Estimated by a model fitted to DFT

With surrogate HSE06, we obtain for Mo substituting for Ga paired with a vacant P site in 3C-GaP (remark: shallow levels aren't counted) a +2/+1 charge-state transition energy above the VBM of 0.37 eV.

With ML-HSE06, we obtain for a nearest-neighbor pair of a Mn atom at an interstitial site and a Fe_i interstitial in β-Si3N4 (remark: shallow levels aren't counted) an energy of the +1/0 transition above the valence band top of 3.28 eV.

With ML-HSE06, we obtain for a Li_i interstitial next to interstitial sodium in monoclinic HfO2 a binding energy (positive if they attract) (Li_i(+1) + Na_i(+1) → Li_i–Na_i(+2)) of -0.07 eV.

Calculations on substitutional Ni on the Be site and an extra Cu atom between lattice sites side by side in wurtzite BeO [P63mc] with ML-estimated HSE06 (remark: shallow levels aren't counted) yield a transition level for -1/-3 relative to the VBM of 8.67 eV.

With estimated HSE06, we obtain for a nearest-neighbor pair of substitutional Mo on the Y sublattice and Al in place of one Y atom in bixbyite Y2O3 a binding energy with pair and constituents neutral of 0.32 eV.

Calculations on a complex of Ti substituting for Ce and an extra, interstitial Cl atom in fluorite CeO2 with ML-HSE06 (remark: shallow levels aren't counted) yield a transition level above valence band (+3/+2) of 0.61 eV.

With estimated HSE06, we obtain for Ag on Hf's site next to a vacancy of O in zircon-type HfSiO4 a binding energy with the Fermi level at the conduction band's bottom of -1.26 eV.

Calculations on the Ru_C-V_C pair with charge -2 in SiC (4H) with surrogate r2SCAN yield a kinetic barrier to long-range diffusion of 4.05 eV.